Rough figures, taken from calculations and perturbed at random

Q: What does approximate hybrid DFT (HSE06) give for Al on Hf's site next to N on O's site in HfO2 in Pca21?
A: The binding energy Eb for Al_{Hf}[−] + N_{O}[−] -> (Al_{Hf}-N_{O})[2−] (positive if bound) is -0.15 eV.

Task: estimate the approximate hybrid DFT (HSE06) result for a Mn–vacancy defect pair (Mn_{Ga}–Va_{N}) in wurtzite GaN in P63mc, hexagonal.
Answer: binding energy Eb for neutral pair from neutral constituents (positive if bound) 2.69 eV

Task: estimate the approximate hybrid DFT (HSE06) result for N vacancy in Si2N2O in Cmc21 (remark: v_N can rearrange into a lower defect; at or just beyond a band edge in HSE06).
Answer: (2−/3−) thermodynamic transition level below the conduction band edge -0.12 eV

Q: What does approximate hybrid DFT (HSE06) give for Na migration by the interstitial mechanism in Ga2O3 in C2/m (β-phase, charge +1)?
A: The migration energy along [0 1 0] is 0.58 eV.

Q: What does approximate hybrid DFT (HSE06) give for a Sn–Zn defect pair (Sn_{Si}–Zn_{Si}) in diamond cubic Si?
A: The (−/2−) thermodynamic transition level above the valence band edge is 0.93 eV.

Task: estimate the approximate hybrid DFT (HSE06) result for a Ga–La defect pair (Ga_{Zr}–La_{Zr}) in m-ZrO2 (remark: the host may rearrange around Ga_Zr–La_Zr(+1); a lower state of Ga_Zr–La_Zr(+1) may be missing; the host may rearrange around Ga_Zr(+2); the host may rearrange around La_Zr(+2)).
Answer: binding energy Eb for Fermi level at the host's own trapped hole's level (positive if bound) 1.51 eV

Q: What does approximate hybrid DFT (HSE06) give for a Hf–N defect pair (Hf_{Al}–N_{O}) in alpha-Al2O3?
A: The binding energy Eb for Hf_{Al}[+] + N_{O}[−] -> (Hf_{Al}-N_{O})[0] (positive if bound) is 1.08 eV.

Q: What does approximate hybrid DFT (HSE06) give for Co migration by the interstitial mechanism in YF3 in Pnma (orthorhombic, charge +3) (remark: At the highest saddle the closed shell isn't the lowest electronic state; If the spin changes on the way, to 4 unpaired electrons, the barrier in r2SCAN could be as low as 2.11 eV; If the spin changes on the way, to 4 unpaired electrons, the barrier in HSE06 could be as low as 1.87 eV; If the spin changes on the way, to 2 unpaired electrons, the barrier in r2SCAN in the smaller cell could be as low as 2.62 eV)?
A: The migration energy along [0 1 0] is 2.9 eV.

Task: estimate the approximate hybrid DFT (HSE06) result for a Ca–N defect pair (Ca_{La}–N_{O}) in rhombohedral AlLaO3.
Answer: (3+/2+) thermodynamic transition level below the conduction band edge 4.16 eV

Q: What does approximate hybrid DFT (HSE06) give for an As–B defect pair (As_{Si}–B_{Si}) in α-quartz SiO2 in P3221, trigonal (remark: the host may rearrange around As_Si–B_Si(-2))?
A: The binding energy Eb for As_{Si}[−] + B_{Si}[−] -> (As_{Si}-B_{Si})[2−] (positive if bound) is -0.97 eV.

Q: What does approximate DFT (r2SCAN) give for Zn migration by the interstitial mechanism in SrTiO3 in I4/mcm (tetragonal, charge +2)?
A: The migration barrier for 3D diffusion is 0.48 eV.

Task: estimate the approximate hybrid DFT (HSE06) result for a Ge–N defect pair (Ge_{C}–N_{C}) in diamond (C).
Answer: binding energy Eb for Ge_{C}[0] + N_{C}[0] -> (Ge_{C}-N_{C})[0] (positive if bound) 1.25 eV